Predictions of a model fitted to DFT for real and hypothetical materials (not calculations).

crystal & space group & system & functional & remark & result \\
\hline
Ca2Bi2Se5(0001) slab & P-3m1, #164 & - & ML-r2SCAN+rVV10 & - & surface energy γ 0.1 J/m^2 \\
Hf3W3Tc3Zn & P4mm, #99 & - & ML-r2SCAN & - & ħω_p 3.8 eV \\
ZnTeF6 & P-1, #2 & - & ML-r2SCAN & - & m_e* 1.1 m_0 \\
Ag2VO2(AsO4) & P-1, #2 & Si_{V} & ML-r2SCAN with HSE06 band edges & further charges may be stable & (0/-) CTL above the VBM 1.3 eV \\